Compound & Symmetry & Functional & Refractive-index anisotropy at 589 nm \\
\hline
YGdO3 & #62 & ML-r²SCAN shifted to the HSE06 gap & 0.06 \\
C16H16S4O & P-1 & ML-r²SCAN+rVV10 shifted to the HSE06 gap & 0.7 \\
Nd2Co(SO4)2(SeO3)2 & #2 & ML-r²SCAN+U shifted to the HSE06 gap & 0.08 \\
Li3Bi(PO4)2 & P-3m1 & ML-r²SCAN shifted to the HSE06 gap + SOC & 0.03 \\